Learned estimates of DFT results for possibly hypothetical materials:

crystal	space group	functional	estimated gap slope with log volume [eV]
NiMnSc2O6	R3	ML-r²SCAN+U	-3.18
triclinic Ba12H8NaN3O3S	P-1, triclinic	ML-r²SCAN+rVV10	1.66
orthorhombic Ge9TeS9	Pnnm, orthorhombic	ML-r²SCAN+rVV10	2.13
monoclinic Lu11La5O24	C2, monoclinic	ML-r2SCAN	-1.65
Na2TiO3	I41/a	ML-r2SCAN	-1.35
RbCu3Se2	C2/m	ML-r2SCAN	-1.54
triclinic Tl2In2B2P4O16(OH)2	P-1, triclinic	ML-r2SCAN	-2.88
monoclinic KLiO	C2/m, monoclinic	ML-r2SCAN	-5.98
monoclinic NaAlBiSbO6	C2/c, monoclinic	ML-r2SCAN	-2.27
ZnN2	Pnma	ML-r2SCAN	-0.34
Rb4Gd9Nb3Se2O29	Imma	ML-r²SCAN+rVV10	-0.43
monoclinic BaY4SiGe2O13	C2/m, monoclinic	ML-r2SCAN	-4.51
orthorhombic Ga3OCl5	Cmmm, orthorhombic	ML-r²SCAN+U	1.40
monoclinic Bi3NTe3	P2_1/c, monoclinic	ML-r²SCAN+rVV10	2.68
monoclinic K2Ag4S3	C2/m, monoclinic	ML-r2SCAN	-0.02
tetragonal Na2RuF6	P4_2/mnm, tetragonal	ML-r2SCAN	-0.03
rhombohedral Zr2Zn2Ga2O9	R3m, rhombohedral	ML-r2SCAN	-4.71
Cr3Sb2O14	Pnma	ML-r2SCAN	-0.56
monoclinic Be2GeON2	C2, monoclinic	ML-r2SCAN	-6.11
RbSn2SbO7	C2221	ML-r²SCAN+rVV10	-7.88
triclinic Mg6In3Cu4AuS14	P-1, triclinic	ML-r2SCAN	-2.48
trigonal BaCo2(PO4)2	P-3, trigonal	ML-r²SCAN+U	0.21
tetragonal MgHgSn2As4	I-4, tetragonal	ML-r²SCAN+rVV10	-4.59
hexagonal Zn2Ga2O5	P6_3/mmc, hexagonal	ML-r2SCAN	-4.15